All values below are estimates from a machine-learned model of what the named method would give, not calculations or measurements. Some random noise has been added.

For Mo(110) on ZrC(110) with 0.56 ML of nitrogen between them (remark: this method has passed no lab check, and failed one on pairs that react), we find the ML-estimated r2SCAN+rVV10 relaxed work of separation (impurity left on the energetically preferred surface) to be 4.21 J/m2.
In the case of a pair made of a vacant oxygen site and a niobium interstitial defect in α-quartz GeO₂ (P3₁21, no. 152), the binding energy of the complex for neutral pair from neutral constituents (positive if bound) from ML-estimated hybrid DFT (HSE06) is 2.8 eV.
With the ML-estimated DFT (r2SCAN) functional, the segregation energy (minimum dopant energy over interface sites minus its energy within the semiconductor) for one indium atom in place of a host Si atom located at the SiGe(110)/Na (bcc) boundary (remark: an idealized interface) works out to about -1.0 eV.
The ML-estimated hybrid DFT (HSE06) prediction for the pairing energy for neutral pair from neutral constituents (positive means attraction) of V$_\text{S}$-Se$_\text{S}$ in 2H-MoS$_{2}$ (P6$_{3}$/mmc) is about 0.1 eV.
ML-estimated hybrid DFT (HSE06) puts the binding energy of the complex (neutral pair from neutral constituents, positive means attraction) for the Bi_B–Znᵢ complex in cubic boron monoarsenide at 0.15 eV.
For Pb(001) in contact with TiO2-terminated SrTiO$_{3}$(001) across an interface containing zirconium at a dose of 8.2e14 cm^-2 (remark: not checked against measurements), ML-estimated DFT (r2SCAN) gives the film-substrate work of separation (including relaxation, with the impurity remaining on the surface where it is more stable) as 2.20 J/m2.
Q: What is the ML-estimated DFT (r2SCAN) impurity-modified work of separation for the Cu(001)/rock salt-type TaN(001) interface after the addition of a sheet density of 1.0e15 carbon atoms per cm² (remark: not checked against measurements)? A: 2.19 J/m2.
Estimated solute segregation energy (energy with the dopant at its preferred interface site less that with it in the semiconductor) for an extra tungsten atom between lattice sites at the interface that Ge(111) forms with LaPt$_{2}$ (remark: an idealized interface) (ML-estimated DFT (r2SCAN)): -2.5 eV.
Result for ZrSi$_{2}$ on Si(110) with nitrogen at a site normally held by Si at the interface (remark: an idealized interface), ML-estimated DFT (r2SCAN) level, segregation energy (negative when the best interface site is more stable than a site inside the semiconductor): -2.3 eV.
The work of adhesion (energy per area to part the interface into relaxed surfaces, leaving the impurity where the energy is lower) obtained with ML-estimated r2SCAN+rVV10 for the Sn(100)/Hf-terminated HfB$_{2}$(0001) stack with a sheet density of 1.3e15 sulfur atoms per cm² between the layers (remark: this method has passed no lab check, and failed one on pairs that react) is 0.6 J/m2.
For an interstitial nitrogen atom at the interface of Si(111) with an overlayer of TiNi$_{2}$Ga (remark: an idealized interface), we find the ML-estimated DFT (r2SCAN) segregation energy to be -0.7 eV.
In this work, the pairing energy (> 0 is attractive) for neutral pair from neutral constituents for the (Mo$_{Al}$–Ge$_{Al}$) defect complex in theta-aluminum(III) oxide at the ML-estimated hybrid DFT (HSE06) level is about 0.5 eV.
The ML-estimated r2SCAN+rVV10 separation energy per unit area (after relaxation, impurity kept on the side that minimizes the energy) for MoO$_{2}$($\bar{1}$01) coated with Ru(0001), with 3.7 atoms/nm² of sulfur at the boundary (remark: this method has passed no lab check, and failed one on pairs that react) is about 0.9 J/m2.
